Estimates, from a fitted model

Columns: ML-estimated conduction-band effective mass [m₀]; ML-estimated bulk modulus [GPa]; ML-estimated Debye temperature Θ_D [kelvin]
Mg<sub>2</sub>ZnAl<sub>4</sub>Te<sub>9</sub> 0.434, 35.0, 209
Ga2S0.6Se2.4 0.184, 45.3, 249
ReBr<sub>3</sub> 2.80, 11.4, 116
Mg<sub>1.45</sub>In<sub>1.1</sub>Pb<sub>0.0675</sub>Sn<sub>0.3825</sub>Se<sub>4</sub> 0.212, 36.7, 208
Cs2Pd3Se4 0.92, 19.6, 126
Nd<sub>8</sub>S<sub>15</sub>Sb<sub>2</sub> 0.81, 66, 277
Cs<sub>4</sub>CI<sub>6</sub> (R-3c) 0.80, 9.2, 85.7
Ge<sub>0.99</sub>Sn<sub>0.01</sub>O 0.60, 39.3, 353
Sr<sub>3</sub>N<sub>2</sub> 0.258, 61, 292
AlAs<sub>0.53</sub>Sb<sub>0.47</sub> (F-43m) 0.380, 67, 336
SbI 0.221, 16.9, 125
Sn<sub>2</sub>In<sub>2</sub>S<sub>5</sub> 0.472, 38.0, 221
ZnGaSe4In 0.156, 41.7, 234
Tl6MnS4 0.366, 24.0, 119
CrCl 2.97, 28.4, 234
Mn<sub>0.3</sub>In<sub>1.7</sub>O<sub>3</sub> 0.245, 183, 426
Bi<sub>2</sub>HgSe<sub>4</sub> 0.136, 43.3, 149
Sr0.1Ba0.9S 0.489, 47.4, 244
Hg<sub>2</sub>ZnAs<sub>2</sub> 0.089, 51, 158
Zn<sub>1.3</sub>Cd<sub>1.7</sub>P<sub>2</sub> 0.103, 68, 257
Cd<sub>2</sub>Si (Fm-3m) 0.162, 63, 271
Ga<sub>2</sub>BeSe<sub>4</sub> (Fd-3m) 0.276, 61, 290
Na<sub>0.67</sub>K<sub>0.33</sub>AuSe<sub>2</sub> 0.53, 22.8, 146
Si<sub>3</sub>Ni<sub>6</sub>N<sub>8</sub> 2.36, 204, 639
Fe4HgTe3Se2 1.42, 35.2, 179
Al<sub>10</sub>SiCa<sub>3</sub>O<sub>20</sub> 0.487, 122, 635
Zn2Se 0.152, 49.4, 234
Be<sub>3</sub>O<sub>2</sub> 0.77, 169, 1118
Ni<sub>0.0435</sub>Cd<sub>1.4065</sub>In<sub>1.1</sub>Sn<sub>0.45</sub>O<sub>4</sub> 0.197, 163, 373